Surrogate-model predictions

Within surrogate r2SCAN+rVV10, cubic C(110) with an antifluorite K₂S(110) overlayer is found to have a work of separation of 0.81 J/m².
Within surrogate r2SCAN+rVV10, TiO₂(110) (P4₂/mnm) with a monoclinic MoO₂(100) overlayer (remark: this method failed a lab check: work of separation) is found to have a work of separation of 1.14 J/m².
orthorhombic Ca₃VN₃(100) with a cubic TbHg(100) overlayer was studied in surrogate r2SCAN+rVV10 (remark: this method failed a lab check: work of separation), where its work of separation equals 1.92 J/m².
Within surrogate r2SCAN+rVV10, P6/mmm ScB2(0001) on P4/mmm TiAl(001) is found to have a work of separation of 7.63 J/m².
Within surrogate r2SCAN+rVV10, hexagonal PbI₂(0001) [4H polytype] with an anti-ThCr2Si2-type La₂BiO₂(103) overlayer (remark: this method failed a lab check: work of separation) is found to have a work of separation of 0.5 J/m².
Within surrogate r2SCAN+rVV10, the Sr(001)/Zr-terminated Zr₂SnC(0001) interface (remark: this method has passed no lab check, and failed one on pairs that react) is found to have a work of separation of 1.56 J/m².
Im-3m Na(100) on Fm-3m HfO2(111) was studied in surrogate r2SCAN+rVV10 (remark: this method failed a lab check: work of separation), where its work of separation equals 0.62 J/m².
Within surrogate r2SCAN+rVV10, cubic TlBr(110) with an orthorhombic AlInN₂(010) [wurtzite (10-10)] overlayer is found to have a work of separation of 1.3 J/m².
hexagonal Hf(0001) with an orthorhombic AuSn₄(110) overlayer was studied in surrogate r2SCAN+rVV10, where its work of separation equals 2.99 J/m².
Within surrogate r2SCAN+rVV10, orthorhombic Zn₂SnO₄(010) [spinel (110)] with a L12 Ni₃Si(110) overlayer (remark: this method failed a lab check: work of separation) is found to have a work of separation of 2.96 J/m².
Within surrogate r2SCAN+rVV10, full-Heusler Co₂FeSi(100) with a tetragonal TiAlN₂(001) [rock salt (100)] overlayer is found to have a work of separation of 4.67 J/m².
Within surrogate r2SCAN+rVV10, I4/mmm WSi2(101) on Cmcm CrB(010) is found to have a work of separation of 4.38 J/m².